Estimated by a model fitted to DFT

Compound	Space group	Case	Method	Remark	Result
monoclinic ZrO₂	-	Ca–Co defect pair (Ca_Zr–Coᵢ)	ML-predicted hybrid DFT (HSE06)	shallow levels aren't counted	transition level below conduction band (0/-1) 2.04 eV
ferroelectric orthorhombic HfO₂	-	Be–F defect pair (Be_Hf–F_O)	surrogate hybrid DFT (HSE06)	-	binding energy (positive if they attract) (Be_Hf(-2) + F_O(-1) → Be_Hf–F_O(-3)) 0.59 eV
β-SiC	-	Al–Be defect pair (Al_Si–Be_Si)	surrogate hybrid DFT (HSE06)	shallow levels aren't counted	transition level above valence band (-2/-3) 1.86 eV
α-quartz SiO₂	No. 154	I–F defect pair (I_O–Fᵢ)	ML-hybrid DFT (HSE06)	-	binding energy (positive if they attract) (I_O(0) + F_i(-1) → I_O–F_i(-1)) 0.86 eV
c-Si	-	Sc–Ni defect pair (Sc_Si–Niᵢ)	ML-predicted hybrid DFT (HSE06)	-	binding energy (positive if they attract) (Sc_Si(0) + Ni_i(0) → Sc_Si–Ni_i(0)) 0.72 eV
β-Ga₂O₃	-	B–Li defect pair (B_Ga–Liᵢ)	estimated hybrid DFT (HSE06)	shallow levels aren't counted	transition level above valence band (+2/+1) 0.24 eV
wurtzite GaN	No. 186	B–Si defect pair (B_Ga–Si_N)	surrogate hybrid DFT (HSE06)	shallow levels aren't counted	transition level below conduction band (+1/0) 1.91 eV